ML-r2SCAN gives AlAs(110) contacted by TaPd3 an interface energy of 0.64 J/m².
ML-r2SCAN predicts that HfSi2 on AlGaN2(10-10) has an interface energy of 0.70 J/m².
ML-r2SCAN gives AlGaN2(10-10) contacted by Y5Si3 an interface energy of 0.06 J/m².
ML-r2SCAN predicts that Zr2Si on AlN(0001) has an interface energy of 1.99 J/m².
ML-r2SCAN gives CaSi on H-terminated diamond(111) an interface energy of -0.36 J/m².
ML-r2SCAN gives AlN(000-1) contacted by C49-TiSi2 an interface energy of 2.11 J/m².
ML-r2SCAN gives InAlP2(110) contacted by TiGa3 an interface energy of 0.95 J/m².
ML-r2SCAN predicts that MgRh on GaN(10-10) has an interface energy of 1.32 J/m².
ML-r2SCAN predicts that AlN(000-1) contacted by GdSi has an interface energy of 1.76 J/m².
ML-r2SCAN gives CdZnTe2(001) contacted by ZrZn an interface energy of 0.33 J/m².
ML-r2SCAN predicts that AlN(0001) contacted by ScRe2 has an interface energy of 1.83 J/m².
ML-r2SCAN predicts that InGaAs2(110) contacted by La5Si3 has an interface energy of -1.46 J/m².
ML-r2SCAN predicts that CdTe(001) contacted by CaGe has an interface energy of -0.88 J/m².
ML-r2SCAN gives AlAs(110) contacted by YAg an interface energy of -0.74 J/m².
ML-r2SCAN gives F-terminated diamond(100) contacted by ScCu2Ga an interface energy of -2.82 J/m².
ML-r2SCAN gives β-Ga2O3(100) contacted by AuIn2 an interface energy of 1.08 J/m².
ML-r2SCAN gives TiSe on CdS(000-1) an interface energy of -0.39 J/m².
ML-r2SCAN predicts that Ti3SiC2 on AlGaN2(10-10) has an interface energy of -1.11 J/m².
ML-r2SCAN gives AlN(000-1) contacted by Hf3Rh5 an interface energy of 2.29 J/m².
ML-r2SCAN gives ScAs on 4H-SiC(000-1) an interface energy of 2.15 J/m².
ML-r2SCAN gives In2AsP(001) contacted by Au2Pb an interface energy of 0.39 J/m².
ML-r2SCAN gives β-Ga2O3(001) contacted by ZrPd3 an interface energy of 0.49 J/m².
ML-r2SCAN predicts that CdS(000-1) contacted by NbIr3 has an interface energy of 1.26 J/m².
ML-r2SCAN gives HfOs on CdS(10-10) an interface energy of 0.26 J/m².
ML-r2SCAN gives AlN(0001) contacted by TaRh3 an interface energy of 2.38 J/m².
ML-r2SCAN predicts that AlGaN2(0001) contacted by ZrVSi has an interface energy of 0.45 J/m².
ML-r2SCAN gives AlN(0001) contacted by Zr5Pb3 an interface energy of 1.90 J/m².
ML-r2SCAN predicts that BeTe(001) contacted by Y5Sn3 has an interface energy of -0.48 J/m².
ML-r2SCAN gives ZrTe3 on InAlP2(001) an interface energy of 0.38 J/m².
ML-r2SCAN predicts that InGaP2(001) contacted by ScNiGa2 has an interface energy of 0.18 J/m².
ML-r2SCAN predicts that Ge(111) contacted by Ti5Ge3 has an interface energy of 0.94 J/m².
ML-r2SCAN gives GaN(10-10) contacted by ScZn an interface energy of -1.01 J/m².